ML estimates for known or invented materials (not simulated directly).

rhombohedral CaPd4AlSn2 intermetallic (R-3m)
functional: ML-r2SCAN meta-GGA
Poisson ratio (ν): 0.328

Tl3VO4 (Imm2)
functional: ML-r2SCAN meta-GGA
frequency of the strongest IR mode: 726 cm⁻¹

CuGa2AsSe2 (I-4m2), Mn on Ga's site, in the growth that favours it most
functional: ML-r2SCAN with HSE06 band edges
remark: further charges may be stable
E_f(q = 0, EF = E_VBM): 0.69 eV

junction between In0.25Ga0.75As0.1875Sb0.8125 and ZnTe on a (110) GaSb substrate
functional: ML-HSE06 + SOC
estimated band gap of In0.25Ga0.75As0.1875Sb0.8125: 0.316 eV

triclinic As10F10Se8 (P-1)
functional: ML-r2SCAN+rVV10 shifted to the HSE06 gap
direct-transition absorption onset at α = 10 × 10⁴ cm⁻¹: 2.66 eV

orthorhombic K5OIBr2 (Immm)
functional: ML-r2SCAN+rVV10
theoretical density: 2.72 g cm⁻³

triclinic ErWS3O (P1)
functional: ML-r2SCAN+rVV10 and r2SCAN
magnitude of the hydrostatic piezoelectric strain constant: 4.08 pC/N

orthorhombic WRu2Pt intermetallic (Ama2)
functional: ML-r2SCAN meta-GGA
spectral reflectance R(λ) at 550 nm: 63.5 %

cubic As3Pt4WAu7 (F-43m)
functional: ML-r2SCAN meta-GGA
spectral reflectance R(λ) at 633 nm: 57.1 %

tetragonal CaPd8Pt4 intermetallic (I4/mmm)
functional: ML-r2SCAN meta-GGA
spectral reflectance R(λ) at 633 nm: 67.4 %

trigonal Hf2Ti4Cu3Ni3Pt6 (P3m1)
functional: ML-r2SCAN meta-GGA
spectral reflectance R(λ) at 650 nm: 53.5 %

cubic RbTiCu2SiAt (Fm-3m)
functional: ML-r2SCAN shifted to the HSE06 gap
estimated optical absorption onset relative to Eg: 0.287 eV